Surrogate-model predictions

ML-predicted HSE06 gives a single Pt atom replacing Si immediately neighbouring an extra Cu atom between lattice sites in diamond cubic Si (space group Fd-3m) a pair binding energy at total charge -1 of 1.05 eV.
surrogate HSE06 gives the Mn_Al-Zn_Al pair in wurtzite AlN a binding energy (positive if they attract) (Mn_Al(-1) + Zn_Al(-1) → Mn_Al–Zn_Al(-2)) of -0.53 eV.
estimated HSE06 predicts that Mg on Ga's site next to a vacancy of N in wurtzite GaN has a binding energy of the pair in charge state +2 of 1.63 eV.
ML-HSE06 predicts that Br at a site normally held by As next to a single La atom replacing Ga in zinc-blende GaAs has a fixed-charge binding energy (q = +2) of 0.33 eV.